ML estimates for real and hypothetical materials (not first-principles results)

amorphous Ge41Te45Se14; ML-r²SCAN+D3 (remark: a learned potential made the glass); formation energy: 0.0 eV/atom